{"formula": "Cu2CdSiSe4", "sg": "Pmn21", "case": "(120) surface, from the bulk band edges", "xc": "ML-HSE06 hybrid DFT", "E_vac − E_VBM [eV]": 5.47}
{"formula": "Nd2(CN2)3", "sg": "C2/m", "xc": "ML-r2SCAN, quasi-harmonic to first order", "mean linear thermal expansion coefficient at 300 K from r2SCAN [×10⁻⁶ K⁻¹]": 8.6}
{"formula": "NaLiMgS₂ (101̄1) surface", "sg": "P3m1", "xc": "ML-r2SCAN+rVV10", "surface energy per unit area [J m-2]": 0.58}
{"formula": "TaAs(001) (I4₁md)/Ag₂BaGeS₄(001) (I4̄2m) interface", "xc": "ML-r2SCAN+rVV10 with HSE06 band edges", "remark": "this method failed a lab check", "electron barrier height [eV]": 0.85}
{"formula": "Zn0.5625Cd0.4375Se/Zn0.0625Mg0.9375S0.75Se0.25 on Zn0.5Cd0.5Se(001)", "xc": "ML-HSE06 + SOC", "remark": "this method failed a lab check", "valence band discontinuity ΔE_v (positive if higher in the first layer) [eV]": 1.05}
{"formula": "MnScCl₄", "sg": "P2/m", "xc": "ML-r2SCAN+rVV10", "estimated band-gap energy [eV]": 0.59}
{"formula": "phosphoric anhydride (P₂O₅)", "sg": "Cmmm", "xc": "ML-r2SCAN meta-GGA", "m_h [m_0]": 2.28}
{"formula": "Ba₃CaPdO₆", "sg": "R3̄c", "case": "Ca/Ba site exchange, charge: 0", "xc": "ML-r2SCAN meta-GGA", "energy cost of swapping two nearby atoms [eV]": 1.09}
{"formula": "TbBiSe₃", "sg": "Pnma", "xc": "ML-r2SCAN+rVV10", "formation enthalpy [eV atom⁻¹]": -1.30}
{"formula": "MgNiO₃ (101̄1) surface", "sg": "P6₃/mmc", "xc": "ML-r2SCAN meta-GGA", "ΔE_N₂* (r2SCAN) [eV]": 1.21}
{"formula": "indium(II) telluride (InTe)", "sg": "R3m", "case": "arsenic substitutional on tellurium (As_Te)", "xc": "ML-r2SCAN+rVV10 with HSE06 band edges", "remark": "further charges may be stable", "ε(0/-1) − E_v [eV]": 0.01}
{"formula": "monolayer antimonene on Ir(100)", "xc": "ML-r2SCAN+rVV10 with HSE06 band edges", "remark": "this method failed a lab check", "electron barrier height [eV]": 1.00}